Predictions of a model fitted to DFT for materials that may not exist (not simulated directly)

Crystal; Symmetry; Functional; θD (from mean phonon frequency) [K]
O9 P1 Sc1 V2; No. 63; ML-DFT (r2SCAN); 864
Bi4 Hg3 Ni1 Sr7; No. 149; ML-r2SCAN+rVV10; 156